These calculated values have been blurred a little, so none is exact.

Evaluating the association energy for N_O′ + V_O•• → (N_O–V_O)• (energy cost of separating the pair) for the N-vacancy pair (NO–VO) in theta-Al₂O₃ with approximate PBE0 gives 1.74 eV.
When the F-Ta pair (FO–TaHf) in HfO₄Zr (Pc, modeled as an ordered alloy) (remark: some electrons of Ta_Hf(-3) may be the host's own) is treated with approximate PBE0, the association energy for F_O• + Ta_Hf′′′ → (F_O–Ta_Hf)′′ (energy cost of separating the pair) is about 0.7 eV.
The association energy for Fermi energy at the conduction band edge (energy cost of separating the pair) obtained with approximate HSE06 for the Si-Si pair (SiZr–SiZr) in monoclinic O₂Zr (P2₁/c) (remark: some electrons of Si_Zr–Si_Zr(-2) may be the host's own; some electrons of Si_Zr(-2) may be the host's own) is about 0.0 eV.
Turning to the Mg-Mg pair (MgB–MgB) in h-BN (P6₃/mmc) (remark: Mg_B–Mg_B(+2) can rearrange into a lower defect; the host may rearrange around Mg_B–Mg_B(+2); Mg_B–Mg_B can rearrange into a lower defect), the approximate r2SCAN association energy for Mg_B• + Mg_B• → (Mg_B–Mg_B)•• (energy cost of separating the pair) amounts to about 1.72 eV.
Here the association energy for Fermi level at the host's own trapped hole's level (energy cost of separating the pair) for the Mg-Zr pair (MgHf–ZrHf) in polar orthorhombic HfO₂ (Pca2₁) (remark: the host may rearrange around Mg_Hf–Zr_Hf(+1); the host may rearrange around Mg_Hf(+1)) is given by approximate HSE06 as 0.71 eV.
Q: What is the approximate HSE06 association energy for S_O× + V_O× → (S_O–V_O)× (energy cost of separating the pair) for S on O's site next to a vacancy of O in monoclinic HfO2 (P21/c) (remark: a level of S_O–v_O may be missing)? A: about 0.4 eV.
Note that the approximate HSE06 association energy for Na_Cd′ + Hᵢ• → (Na_Cd–Hᵢ)× (energy cost of separating the pair) for the Na-H pair (Na_Cd–Hᵢ) in sphalerite-type CdTe is 0.5 eV.
The association energy for Ca_Hf× + S_O•••••• → (Ca_Hf–S_O)•••••• (energy cost of separating the pair) obtained with approximate PBE0 for the Ca-S pair (CaHf–SO) in monoclinic HfO₂ (remark: the host may rearrange around Ca_Hf–S_O(+6); Ca_Hf–S_O(+6) may not be converged; the host may rearrange around Ca_Hf(0); the host may rearrange around S_O(+6); S_O(+6) may not be converged) is about 1.30 eV.
System: the Sn-vacancy pair (SnIn–VZn) in GaInO₄Zn (P2/m, modeled as an ordered alloy) (remark: the host may rearrange around Sn_In–v_Zn(+1); Sn_In–v_Zn can rearrange into a lower defect; the host may rearrange around v_Zn(+1); a lower state of v_Zn(+1) may be missing); functional: approximate HSE06; association energy for Fermi energy at the valence band edge (energy cost of separating the pair): -1.08 eV.
